Machine-learning estimates, not calculations

At the ML-predicted r²SCAN level, diffusion of interstitial palladium in yttrium aluminium garnet (Y3Al5O12) [Ia-3d, #230] (garnet, q=+3) shows a migration barrier of 1.03 eV.
At the surrogate r²SCAN level, diffusion of interstitial ruthenium in zinc(II) sulfide (ZnS) [F-43m, #216] (zinc-blende, q=+4) shows a migration barrier of 1.55 eV.
According to ML-predicted HSE06, diffusion of interstitial palladium in aluminium nitride (AlN) (q=+1) has a migration barrier of 1.09 eV.
According to surrogate r²SCAN, diffusion of interstitial molybdenum in scandium(III) oxide (Sc2O3) [Ia-3, #206] (bixbyite, q=+2) has a migration barrier of 2.13 eV.
At the ML-predicted r²SCAN level, Sc migration by the interstitial mechanism in Ga2O3 [C2/m] (β-phase, charge +3) shows a migration barrier of 0.83 eV.
At the ML-predicted r²SCAN level, diffusion of interstitial titanium in carbon (C) [Fd-3m, #227] (diamond-cubic, q=+2) shows a migration barrier of 2.22 eV.
At the ML-predicted r²SCAN level, diffusion of interstitial selenium in gallium monophosphide (GaP) (q=-2) shows a migration barrier of 1.07 eV.
According to ML-r²SCAN, diffusion of interstitial ruthenium in titanium(IV) oxide (TiO2) [P42/mnm, #136] (rutile, q=+3) has a migration barrier of 1.96 eV.
At the estimated r²SCAN level, diffusion of the Al_Ru-V_Ru complex in elemental ruthenium (Ru) shows a migration barrier of 2.09 eV.
According to estimated HSE06, diffusion of interstitial iron in hafnium(IV) silicate (HfSiO4) [I41/amd, #141] (zircon-type, q=+1) has a migration barrier of 0.47 eV.
At the surrogate HSE06 level, diffusion of interstitial cadmium in yttrium oxide fluoride (YOF) [R-3m, #166] (rhombohedral, q=0) shows a migration barrier of 1.36 eV.
At the estimated r²SCAN level, Nb migration by the interstitial mechanism in BeO [P63mc] (wurtzite, charge +1) shows a migration barrier of 1.86 eV.
At the ML-r²SCAN level, diffusion of interstitial tellurium in zirconium(IV) silicate (ZrSiO4) [I41/amd, #141] (zircon-type, q=-2) shows a migration barrier of 0.49 eV.
At the ML-predicted r²SCAN level, Ta migration by the vacancy mechanism in In2O3 [Ia-3] (bixbyite, on In's site, paired with a vacancy of In, charge -1) shows a migration barrier of 3.17 eV.
At the ML-estimated r²SCAN level, vacancy-mediated vanadium diffusion on the nitrogen sublattice in titanium(III) nitride (TiN) shows a migration barrier of 3.67 eV.
According to ML-r²SCAN, diffusion of interstitial rhenium in carborundum (SiC) [P63mc, #186] (4H, q=+1) has a migration barrier of 2.86 eV.